Estimates, from a fitted model

Columns: ML-estimated work function Φ [eV]; ML-estimated thermal conductivity λ [W m⁻¹ K⁻¹]; ML-estimated volume per atom [Å³]
CsAs2Ru2 1.89 8.0 23.8
Zr0.5Ti0.5C0.87 3.93 33 12.21
Si0.999Ni0.001 4.88 100 20.1
Ne0.7I0.3 5.24 1.6 27.0
LiMn3Au6 4.30 30 16.21
cubic La0.8Ca0.2B6 (Pm-3m) 2.64 68 10.24
KFeSb 2.42 4.0 27.3
V0.6885Ti0.0765B2 4.70 42 8.07
BaAl6 3.23 25 22.2
FeZn2 4.34 21 13.65
Li16.42Ge3.8Si0.2 3.03 1.8 16.08
CaO6 5.51 2.0 14.09
Co10Te8AsS 4.84 3.0 18.36
RbTe3Ni2 3.05 5.4 28.0
tetragonal CsSn2Ge2 (I4/mmm) 2.90 12 31.2
cubic PrB5.481Co0.609 (Pm-3m) 3.34 26 9.98